* GaN/In0.125Al0.875N on AlN(10−10): ML-HSE06 with spin–orbit coupling (remark: this method failed a lab check) VBO (GaN relative to In0.125Al0.875N) 0.55 eV
* film of Mg2Au on 4H-SiC(000-1): ML-r2SCAN with HSE06 band edges (remark: this method failed a lab check) n-type barrier height 1.46 eV